Rough figures, taken from calculations and perturbed at random

Task: estimate the approximate HSE06 result for an extra, interstitial H atom paired with a H atom at an interstitial site in 4H-SiC.
Answer: energy gain upon H_i(-1) + H_i(-1) → H_i–H_i(-2) -0.43 eV

Task: estimate the approximate HSE06 result for Zn substituting for Ga beside In in place of one Ga atom in zinc-blende GaAs.
Answer: charge-conserving binding energy for In_Ga(0) + Zn_Ga(-1) → In_Ga–Zn_Ga(-1) 0.03 eV

Q: What does approximate HSE06 give for the Ga_Si-Mg_Si complex in alpha-quartz SiO2 [P3221] (remark: the host may rearrange around Mg_Si(0))?
A: The reaction energy gain for Ga_Si(-1) + Mg_Si(0) → Ga_Si–Mg_Si(-1) is 1.16 eV.

Q: What does approximate HSE06 give for W on the Hf site beside Ca in place of one Hf atom in monoclinic HfO2 [P21/c]?
A: The charge-conserving binding energy for Ca_Hf(-2) + W_Hf(0) → Ca_Hf–W_Hf(-2) is 0.31 eV.

Task: estimate the approximate HSE06 result for one O atom in an interstitial position immediately neighbouring F substituting for O in monoclinic Ga2O3 (remark: the host may rearrange around F_O–O_i(+2)).
Answer: binding energy of the pair in charge state +2 -0.21 eV

Q: What does approximate HSE06 give for the B_Si-Se_Si pair in diamond cubic Si [Fd-3m]?
A: The binding energy in the neutral charge state is 1.55 eV.

Task: estimate the approximate HSE06 result for a single In atom replacing Zn as a nearest neighbour of the F_O substitutional defect in wurtzite ZnO.
Answer: binding energy (positive if they attract) (F_O(+1) + In_Zn(+1) + 2 e⁻ → F_O–In_Zn(0)) -0.26 eV

Q: What does approximate HSE06 give for a nearest-neighbor pair of N in place of one O atom and Mg at an Al site in rhombohedral perovskite LaAlO3?
A: The binding energy for E_F pinned at the conduction band's bottom is -0.48 eV.